formula & symmetry & case & functional & remark & result \\
\hline
hafnium zirconium tungsten nitride (Hf$_2$ZrW$_9$N$_{12}$) & #216 & Vac$_{\mathrm{N}}$ migration, path: the easiest & ML-r2SCAN on a learned potential's paths & - & migration barrier 2.2 eV \\
lead indium sulfide (Pb$_2$In$_2$S$_5$) & #12 & Pb$_{\mathrm{S}}$ defect & ML-HSE06 & further charges may be stable & transition level above valence band (0/-1) 1.1 eV \\
TlYO2 & R-3m & - & ML-r2SCANh & - & electronic permittivity 5.5 \\
RuTi intermetallic & #221 & pair of Ru_Ti and Ti_Ru antisite defects, charge: 0 & ML-r²SCAN & - & energy to exchange two nearby atoms 3.7 eV \\
junction between InGaAs (In content 43.75%) and In$_{0.3125}$Al$_{0.6875}$As$_{0.375}$Sb$_{0.625}$, coherently strained to (001)-oriented InP & - & - & ML-HSE06 + SOC & this method failed a lab check & hole barrier from the first layer into the second -0.4 eV \\
SrLaCuSe3 & Cmcm & Sr vacancy & ML-HSE06 & further charges may be stable & transition level above valence band (0/-1) 0.2 eV \\
barium lutetium oxide (Ba$_2$LuO$_4$) & #139 & (101) facet & ML-r²SCAN & - & work function 3.8 eV \\
PdSeO3 & P21/m & Cl on O's site & ML-DD-RSH-CAM & further charges may be stable & transition level above valence band (+1/0) 2.1 eV \\
Fr2Se2 & Immm & Fr and Se on each other's sites, charge: 0 & ML-r²SCAN & - & energy to exchange two nearby atoms 3.1 eV \\
N3H13S2O8 & C2/c & - & ML-r2SCAN+rVV10 & - & estimated band gap 6.1 eV \\
LaRh6GaAs3 & P-6m2 & - & ML-r²SCAN & - & bulk modulus 188 GPa \\
potassium tantalum fluoride (KTa$_2$F$_{12}$) & #2 & - & ML-r2SCAN+rVV10 and HSE06 & - & static dielectric constant 5.7 \\
BiXeBr$_9$ & #2 & - & ML-HSE06 & - & estimated band gap 2.1 eV \\
zinc indium fluoride (ZnInF$_5$) & #15 & temperature: 300 K & ML-r²SCAN & - & isotopically pure lattice thermal conductivity 2.2 W/(m K) \\
strontium zinc cadmium oxide (Sr$_2$ZnCdO$_4$) & #19 & - & ML-HSE06 & - & electronic permittivity 3.8 \\
Al$_2$O$_3$(01$\bar{1}$2) (R$\bar{3}$c)/TeO$_2$(101) (P4$_1$2$_1$2) interface & - & - & ML-r2SCAN+rVV10 & this method failed a lab check & work of separation 1.1 J/m² \\
InGaSb$_2$(100) (P$\bar{4}$m2) [zincblende (110)] on NaTmS$_2$(10$\bar{1}$4) (R$\bar{3}$m) & - & - & ML-r2SCAN+rVV10 with HSE06 band edges & 4f levels left out & valence offset (film less substrate) 1.9 eV \\
CuPd(110) coating on β-silicon nitride-structured Si$_3$N$_4$(0001) & - & - & ML-r2SCAN+rVV10 with HSE06 band edges & - & electron barrier 4.0 eV \\
gallium tin oxide (Ga$_4$SnO$_8$) & #12 & (001) facet, from the bulk band edges & ML-HSE06 & - & ionization energy 9.2 eV \\
AgAuSn$_4$ intermetallic & #119 & - & ML-r²SCAN & - & estimated band gap 0.0 eV \\
rubidium hexafluorohafnate(IV) (Rb$_2$HfF$_6$) & #164 & - & ML-r2SCAN0 & - & electronic permittivity 2.0 \\
Pm-3n V3Sb(111) on Fm-3m Cu(111), fit 3 & - & - & ML-r2SCAN+rVV10 & this method failed a lab check & work of separation 3.5 J/m² \\
β-Al0.5In0.5GaO3/β-Al1.5In0.5O3 on β-Al0.5In0.25Ga1.25O3(−201) & - & - & an ML model of a dielectric-dependent hybrid + SOC & this method failed a lab check & electron barrier from the first layer into the second 0.9 eV \\
BaGa2Ge2 & P-3m1 & (01-11) surface & ML-r²SCAN & - & work function 3.5 eV \\